* CsSn (space group P-43n): ML-DFT-r2SCAN hole mass 2.25 m_e